Neural-network predictions:

With ML-r2SCAN+rVV10 with HSE06 band edges, we obtain for Fm-3m LaS(100) on P21/c La2Si2O7(001), fit 2 (remark: this method failed a lab check) an electron barrier of 1.73 eV.
With ML-r2SCAN+rVV10 with HSE06 band edges, we obtain for PtSb(10-11) [P6_3/mmc] deposited on CaF2(111) [Fm-3m] (remark: this method failed a lab check) an electron barrier of 4.12 eV.
Calculations on Ti3Al(0001) [P6_3/mmc] deposited on YCuS2(001) [Pnma] with ML-r2SCAN+rVV10 with HSE06 band edges (remark: this method failed a lab check) yield an electron barrier of 0.66 eV.
Calculations on Pd(111) [Fm-3m] deposited on Ge2As2Te5(0001) [P-3m1] with ML-r2SCAN+rVV10 with HSE06 band edges (remark: this method failed a lab check) yield an electron barrier of 0.21 eV.
Calculations on Pa-3 PdSb2(110) on P42/n Ag4SiO4(101) with ML-r2SCAN+rVV10 with HSE06 band edges (remark: this method failed a lab check) yield an electron barrier of 0.59 eV.
Calculations on Au(111) [Fm-3m] deposited on Ba2SiO4(010) [Pnma] with ML-r2SCAN+rVV10 with HSE06 band edges (remark: this method failed a lab check) yield an electron barrier of 3.84 eV.
Calculations on Fm-3m TiN(100) on Fm-3m CsH(100) with ML-r2SCAN+rVV10 with HSE06 band edges (remark: this method failed a lab check) yield an electron barrier of 0.16 eV.
With ML-r2SCAN+rVV10 with HSE06 band edges, we obtain for Pm-3m MgAu(110) on Fd-3m ZnAl2O4(111) (remark: this method failed a lab check) an electron barrier of 1.97 eV.
Calculations on HfSi2(021) [Cmcm] deposited on SiO2(100) [P4_12_12] with ML-r2SCAN+rVV10 with HSE06 band edges (remark: this method failed a lab check) yield an electron barrier of 3.06 eV.
With ML-r2SCAN+rVV10 with HSE06 band edges, we obtain for Im-3m Fe(110) on P2/c LuTaO4(010) (remark: this method failed a lab check) an electron barrier of 1.04 eV.
Calculations on Ti(10-10) [P6_3/mmc] deposited on Si3N4(0001) [P6_3/m] with ML-r2SCAN+rVV10 with HSE06 band edges (remark: this method failed a lab check) yield an electron barrier of 3.41 eV.
Calculations on MoN(11-20) [P6_3mc] deposited on SrBa2As2(0001) [P-3m1] with ML-r2SCAN+rVV10 with HSE06 band edges (remark: this method failed a lab check) yield an electron barrier of 0.20 eV.